TcCo₄Sn₆ (space group C222) was studied in ML-r2SCAN, where its plasma frequency equals 2.0 eV. BaHf₀.₇₅Ti₀.₂₅O₃/Sr₀.₅Pb₀.₅HfO₃ on Ba₀.₅Pb₀.₅Hf₀.₂₅Sn₀.₇₅O₃(001) was studied in an ML model of a dielectric-dependent hybrid with spin–orbit coupling (remark: this method failed a lab check), where its hole barrier from the first layer into the second equals -0.9 eV. Ag(111) on NbB(111) (CrB structure) was studied in ML-r2SCAN+rVV10 (remark: this method failed a lab check), where its work of separation equals 2.5 J/m². ordered Mg₀.₂₅Hg₀.₅Zn₀.₂₅S (space group I4̄2m) (temperature: 300) was studied in ML-r2SCAN+rVV10, where its mean lattice thermal conductivity with one isotope of each element at 300 K by the Boltzmann equation in r2SCAN equals 1.2 W/(m K). a TiRu contact to InAlAs₂(001) was studied in ML-r2SCAN, where its interface energy equals 1.0 J/m². Al₀.₄₃₇₅Ga₀.₅₆₂₅Sb/GaAs₀.₁₈₇₅Sb₀.₈₁₂₅ on AlAs(001) was studied in ML-HSE06 with spin–orbit coupling (remark: this method failed a lab check), where its hole barrier from the first layer into the second equals 0.0 eV. Within ML-r2SCAN, a Ba₄Au₃(021) slab (space group C2/m) is found to have a surface energy of 0.4 J/m². Ga₅Ir₆As (space group Immm) was studied in ML-r2SCAN, where its shear modulus equals 67 GPa. Within ML-r2SCAN+rVV10, amorphous InTe (atomic ratio In:Te = 4:96) (remark: a learned potential made the glass) is found to have a Young's modulus of 19 GPa. The (031) surface of SrAg2GeTe4 (space group I222) was studied in ML-r2SCAN, where its surface energy equals 0.2 J/m². a Sm₂InRh₂(110) slab (space group I4/mmm) was studied in ML-r2SCAN, where its work function equals 3.5 eV. Lutetium vacancy diffusion in Lu₂Ga (space group I4/mcm) (path: the easiest) was studied in ML-r2SCAN on a learned potential's paths, where its migration barrier equals 0.8 eV.